Within ML-r2SCAN meta-GGA, cubic CuFe$_{3}$O [Pm$\bar{3}$m] is found to have a lowest plasmon of 10.6 eV.